Neural-network predictions (not first-principles results).

At the ML model of a learned potential level, amorphous Ta77Mg20Ge3 oxide shows a density of 6.09 g/cc.
At the ML model of a learned potential level, As26Sb10S64 glass shows a density of 3.16 g/cc.
According to an ML model of a learned potential, 23.1Sc2O3-46.3SiO2-12.9La2O3-17.7TiO2 glass (mol%) has a density of 3.91 g/cc.
According to an ML model of a learned potential, 62Al2O3-25Y2O3-13Ta2O5 glass (mol%) has a density of 4.50 g/cc.
According to an ML model of a learned potential, Sb34Si20Ge13Se33 glass has a density of 4.60 g/cc.
According to an ML model of a learned potential, amorphous Sb81Y19 oxynitride with 34% N has a density of 5.21 g/cc.
According to an ML model of a learned potential, amorphous Si15Ge4Se74S7 has a density of 3.46 g/cc.
According to an ML model of a learned potential, amorphous As31Ge31S38 has a density of 3.72 g/cc.
According to an ML model of a learned potential, amorphous As24Sb27Ge12Te37 has a density of 5.64 g/cc.
According to an ML model of a learned potential, amorphous Sb21Ge7Si9Se63 has a density of 4.38 g/cc.
According to an ML model of a learned potential, amorphous Si49Al24La22Sc5 oxide has a density of 3.45 g/cc.
At the ML model of a learned potential level, amorphous Ga95Sr5 oxynitride with 35% N shows a density of 4.41 g/cc.
At the ML model of a learned potential level, Si0.8La0.2O1.577N0.215 glass shows a density of 3.22 g/cc.
According to an ML model of a learned potential, Sb19Te81 glass has a density of 6.07 g/cc.
According to an ML model of a learned potential, 31.2La2O3-49.6SiO2-10.6Al2O3-8.5TiO2 glass (mol%) has a density of 4.45 g/cc.
According to an ML model of a learned potential, Ge26Sb4S38Se32 glass has a density of 3.25 g/cc.